These calculated values have been blurred a little, so none is exact.

If approximate r2SCAN is used for the F–F complex (F_O–F_O) in rutile GeO2 (No. 136), the resulting lowest calculated energy vs. the NN pair (charge +2, separation 4.3 Å) is about 0.00 eV.
Estimated CBM of the second layer relative to the first layer for the Cd0.5Mg0.5Te–Hg0.1875Cd0.8125Te heterointerface (substrate: CdTe(001)) (approximate HSE06 + spin-orbit coupling): about -0.9 eV.
In approximate HSE06, the association energy for neutral pair from neutral constituents (positive if bound) associated with the As–B complex (As_N–B_Ga) in wurtzite GaN is 0.8 eV.
Density functional theory with approximate r2SCAN puts the migration barrier in the (1 0 0) plane for F migration by the vacancy mechanism in ZrO2 (P21/c, monoclinic, on O's site, paired with a vacancy of O, charge +3) (remark: The guest and the vacancy have formal charges of one sign, so they may repel, and be kept together only by the definition) at 1.24 eV.
The approximate r2SCAN functional places the unrelaxed W_sep for the Ba–amorphous Al2O3 interface (remark: a learned potential made the glass) at 2.53 J m-2.
Note that the approximate r2SCAN segregation energy from bulk GaAs for Be substituting for Al or Ga at the AlAs/GaAs(001) interface (impurity sheet density 1.56×10¹⁴ cm⁻²) is about 0.02 eV.
